Values estimated by a neural network:

Crystal; Symmetry; Method; Result
Zn(PF6)F; Pmmn; ML-r²SCAN and r²SCAN+rVV10; static dielectric constant 5.1
Mg3NF3(100) [Pm-3m]/PbSe(100) [Fm-3m] interface; -; ML-r²SCAN+rVV10 with HSE06 band edges; valence offset (film less substrate) -2.2 eV